Surrogate-model predictions

NaBr(100) with a SrHfO₃(010) overlayer / ML-r2SCAN+rVV10 / interface separation energy: 1.02 J/m^2
TiIr₃(110) with an As(0001) overlayer / ML-r2SCAN+rVV10 / interface separation energy: 2.72 J/m^2